Learned estimates of DFT results for real and hypothetical materials:

## P63/m Ba4Ta2O9(0001) on Pm-3m UO3(100)
ML-r2SCAN+rVV10 results
remark: this method failed a lab check
work of interfacial separation: 0.7 J/m^2

## P6_3/mmc WSe2(0001) on a Fm-3m Na2S(110) substrate
ML-r2SCAN+rVV10 results
remark: this method failed a lab check
work of interfacial separation: 0.3 J/m^2

## Pa-3 CuS2(110) on a Pm-3m VIr3(110) substrate, coincidence cell 4
ML-r2SCAN+rVV10 results
remark: this method failed a lab check
work of interfacial separation: 3.8 J/m^2

## R-3m SrSn2As2(0001) on a Fm-3m TiN(100) substrate, coincidence cell 2
ML-r2SCAN+rVV10 results
remark: this method failed a lab check
work of interfacial separation: 0.6 J/m^2

## Cmcm ZrGe2(001) on P4mm BaTiO3(100)
ML-r2SCAN+rVV10 results
remark: this method failed a lab check
work of interfacial separation: 1.4 J/m^2

## R-3m CdCN2(01-12) on an I-42d MgSiAs2(001) substrate
ML-r2SCAN+rVV10 results
remark: this method failed a lab check
work of interfacial separation: 0.9 J/m^2

## Pbcn W2C(101) on a Pmmn TaNi3(100) substrate
ML-r2SCAN+rVV10 results
remark: this method failed a lab check
work of interfacial separation: 4.9 J/m^2

## Cc Cu2GeS3(010) on a P6_3/mmc MoTe2(0001) substrate
ML-r2SCAN+rVV10 results
remark: this method failed a lab check
work of interfacial separation: 0.3 J/m^2

## I4/mmm TaNi2(112) on a P2_1/m Ta2Se3(10-1) substrate
ML-r2SCAN+rVV10 results
remark: this method failed a lab check
work of interfacial separation: 1.9 J/m^2

## P2_1/m V2O5(001) on a Fm-3m CaO(100) substrate
ML-r2SCAN+rVV10 results
remark: this method failed a lab check
work of interfacial separation: 0.5 J/m^2

## I4/mcm Ta5Si3(110) on R-3m SrCN2(01-12)
ML-r2SCAN+rVV10 results
remark: this method failed a lab check
work of interfacial separation: 1.4 J/m^2

## P4/mbm Hf3Si2(100) on a Fm-3m NbN(100) substrate, coincidence cell 2
ML-r2SCAN+rVV10 results
remark: this method failed a lab check
work of interfacial separation: 2.8 J/m^2